Properties predicted by machine learning for possibly hypothetical materials (not calculations):

At the ML-r²SCAN level, amorphous Al65Si35 oxynitride with 18% N (remark: a learned potential made the glass) shows a formation energy of -2.7 eV/atom. According to ML-r2SCAN+D3, non-crystalline Si<sub>21</sub>As<sub>20</sub>Sb<sub>15</sub>Te<sub>36</sub>Se<sub>8</sub> (remark: a learned potential made the glass) has a formation energy of 0.0 eV/atom.